compound  symmetry  case  functional  remark  result
FeAu4Ta2B  P-3m1  -  ML-DFT-r2SCAN  -  formation energy -0.10 eV/atom
AgSnGe2Se4  Fmm2  -  ML-DFT-r2SCAN  -  shear modulus 19.5 GPa
Ag  -  dilute Zn impurity  ML-DFT-r2SCAN  -  heat of solution from its element -0.06 eV
GaAs0.5625P0.4375–Al0.875Ga0.125As0.4375P0.5625 heterointerface grown on GaAs(001)  -  -  ML-HSE06 with spin–orbit coupling  this method failed a lab check  hole barrier from the first layer into the second 0.56 eV
a-Zr0.67Ta0.22Y0.07Mg0.04O2.04  -  -  ML-DFT-r2SCAN  a learned potential made the glass  static dielectric constant 22.5
La3Pt4Sb4  Immm  -  ML-DFT-r2SCAN  -  formation energy -1.12 eV/atom
CdSiO3  Cm  -  ML-r²SCAN, quasi-harmonic to first order  -  mean linear thermal expansion at 300 K by r2SCAN 6.1 10⁻⁶/K
Pb3BCNCl2  Pnma  -  ML-DFT-r2SCAN  -  static dielectric constant 20.3
YPb3 on Ge(110)  -  -  ML-r²SCAN with HSE06 band edges  this method failed a lab check  electron barrier 0.55 eV
Ca3Rh  P63/m  -  ML-DFT-r2SCAN  -  predicted band gap 0.00 eV
YbGa3(AlO3)4  R32  -  ML-DFT-r2SCAN  -  electron effective mass 35 m_e
Li2ThCl8  C2/m  -  ML-r²SCAN+rVV10  -  electron effective mass 8.4 m_e
bilayer NbO2Br  -  -  ML-r²SCAN+rVV10  this method failed a lab check  work of separation 0.251 J/m²
PtCoO2 on Si(110)  -  -  ML-DFT-r2SCAN  -  interface energy -5.16 J/m²
NaSr2Fe2N3  C2/c  -  ML-r²SCAN and HSE06  -  electronic permittivity 6.15
CsSr2BiO5  Immm  -  ML-DFT-r2SCAN  -  electron effective mass 0.60 m_e
ordered Rb2AgSb0.5As0.5  Amm2  -  ML-r²SCAN+rVV10  -  hole mass 2.98 m_e
Ni3Cu2Ga  P4/mmm  -  ML-DFT-r2SCAN  -  predicted band gap 0.00 eV
silver (001)/vanadium carbide (110) interface  -  -  ML-r²SCAN+rVV10  this method failed a lab check  work of separation 2.39 J/m²
PdSnS3  C2/m  -  ML-r²SCAN and r²SCAN+rVV10  -  static dielectric constant 9.4
LiTaO2  I4/m  -  ML-r²SCAN+U  -  bulk modulus 148 GPa
Zn2PN3 (100) (Cmc21) deposited on gadolinium vanadate (110) (I41/amd), lattice match 2  -  -  ML-r²SCAN+rVV10 with HSE06 band edges  4f levels left out  valence offset (film less substrate) 2.57 eV
ZrAl3Mo2P8Pd10  P4/mmm  -  ML-r²SCAN+rVV10  -  formation energy -0.63 eV/atom
Ba3CdTe2O4  P-1  Ba migration by the interstitial mechanism, charge: 2, path: the easiest  ML-r²SCAN+rVV10 on a learned potential's paths  -  migration barrier 0.58 eV
a-Y0.84Nb0.16O1.66  -  -  ML-r²SCAN with HSE06's shift  a learned potential made the glass; this method failed a lab check  predicted Tauc gap 4.59 eV
Sr2Sc2O5  C2/m  interstitial Sr  ML-DFT-HSE06  further charges may be stable  transition level above valence band (+1/0) 4.78 eV
FrBF4  Pnma  -  ML-DFT-r2SCAN  -  static dielectric constant 5.22
Y8C3P4  R-3m  -  ML-DFT-r2SCAN  -  bulk modulus 91 GPa
Mg6In5Sn  Cmmm  -  ML-DFT-r2SCAN  -  plasma frequency 8.25 eV
C12H12BrP(20-1) surface  C2/m  -  ML-r²SCAN+rVV10  -  ionization potential 5.54 eV
In6TaF12  R-3  -  ML-DFT-r2SCAN  -  shear modulus 5.8 GPa
ZrZn2/cadmium selenide (0001) contact  -  -  ML-DFT-r2SCAN  -  interface energy -0.28 J/m²